These calculated values have been blurred a little, so none is exact

1. monoclinic HfO2, Ca on Hf's site next to Ti on Hf's site: approximate HSE06 (remark: the host may rearrange around Ca_Hf–Ti_Hf(+1); the host may rearrange around Ca_Hf–Ti_Hf(0)) transition level above valence band (+1/0) 0.22 eV